A fitted model's guesses for real and hypothetical materials.

When As on Se's site in RaB2Se6 [Cmce] is calculated with ML-r²SCAN with HSE06 band edges (remark: further charges may be stable), the transition level above valence band (0/-1) is 1.2 eV.
When Y3Ti3In2N6 [P3221] is calculated with ML-r2SCAN, the mean linear thermal expansion at 300 K is 8 ppm/K.
When the lanthanum scandium aluminum oxide La11ScAl20O48 [F222, #22] is calculated with ML-HSE06, the estimated band gap is 5.5 eV.
We ran ML-r2SCAN on AcCu7Pd6W intermetallic [P3_121, #152] and found that its shear modulus is 48 GPa.
When HfTe2O6 [C2/m, #12] is calculated with ML-r²SCAN+rVV10, the hole mass is 1.8 m_e.
We ran ML-r²SCAN with HSE06 band edges on thallium on the molybdenum site (Tl_{Mo}) in thallium molybdenum selenide Tl2MoSe4 [P31m, #157] (remark: further charges may be stable) and found that its transition level above valence band (0/-1) is 0.6 eV.
When Rb2BaU2O7 [I4/mmm] is calculated with ML-r²SCAN+U, the shear modulus is 42 GPa.
When Pt on Ti's site in Hf2TiTe4O10 [P42/mnm] is calculated with ML-HSE06 (remark: further charges may be stable), the transition level above valence band (+1/0) is 0.3 eV.
We ran ML-r²SCAN+rVV10 on Co2Si(100)/SrMg(100) (remark: this method failed a lab check) and found that its work of separation is 3.2 J/m².
When the (11-20) HfV2Cr2W4C9 surface [P6_3/mmc, #194] is calculated with ML-r2SCAN, the surface energy is 3.1 J/m2.
When Cs3Li2ScCl2F6 [P-3m1] is calculated with ML-r2SCAN, the energy of formation is -3.2 eV/atom.
When the lanthanum tantalum lead sulfide La3Ta14Pb3S27 [P3m1, #156] is calculated with ML-r²SCAN+rVV10, the estimated band gap is 0.0 eV.
When Fe3Au intermetallic [I-43m, #217] is calculated with ML-r²SCAN, quasi-harmonic to first order, the mean linear thermal expansion at 300 K by r2SCAN is 14 10⁻⁶/K.
We ran ML-r2SCAN on the Sc–S exchange defect in magnesium scandium sulfide Mg6ScS8 [Fm-3m, #225] (charge: 0) and found that its energy to exchange two nearby atoms is 4.0 eV.
When CaAu2Ga2 intermetallic [P4/nmm, #129] is calculated with ML-PBEsol+SOC, the phonon-limited resistivity at 300 K is 27 μΩ cm.
When MgPdGa intermetallic [P-62m, #189] is calculated with ML-r2SCAN, the shear modulus is 31 GPa.
We ran ML-r²SCAN+rVV10 on amorphous Ta34Si12Sb54 (remark: a learned potential made the glass) and found that its Young's modulus is 70 GPa.
When Sc24SnPb7C8 [Pm-3m] is calculated with ML-r²SCAN, quasi-harmonic to first order, the mean linear thermal expansion at 300 K by r2SCAN is 9 10⁻⁶/K.
When amorphous Ge25As10Te14S51 is calculated with ML-r²SCAN+D3 (remark: a learned potential made the glass), the formation energy is -0.2 eV/atom.
We ran ML-r2SCAN on the (011) surface of barium indium oxide BaIn2O4 [C2, #5] and found that its surface energy is 0.8 J/m2.
We ran ML-r²SCAN with HSE06 band edges on MgGa2 on Si(111) (remark: this method failed a lab check) and found that its electron barrier is 0.5 eV.
When YRu2Ga [P4/mmm] is calculated with ML-r2SCAN, the bulk modulus is 155 GPa.
When the scandium titanium nitride ScTi4N8 [Ama2, #40] is calculated with ML-r²SCAN, quasi-harmonic to first order, the mean linear thermal expansion at 300 K by r2SCAN is 7 10⁻⁶/K.
We ran ML-r²SCAN+rVV10 on amorphous (B2O3)0.8(La2O3)0.2 (remark: a learned potential made the glass) and found that its formation energy is -2.9 eV/atom.